# Surrogate-model predictions for known or invented materials (not first-principles results)

formula & space group & system & functional & remark & (0/1−) CTL above the VBM [eV] \\
\hline
PtRuO4 & P21/c & W on O's site & ML-HSE06 hybrid DFT & further charges may be stable & 1.30 \\
K7CaYbGdB15O30 & C2/m & interstitial H & ML-r2SCAN with HSE06 band edges & further charges may be stable & 4.07 \\
chalcopyrite BeGeAs2 & - & vacant As site & ML-HSE06 hybrid DFT & further charges may be stable & 0.65 \\
ordered WSe0.5S1.5 & P3m1 & antisite S on the W sublattice & ML-r2SCAN+rVV10 with HSE06 band edges & further charges may be stable & 0.91 \\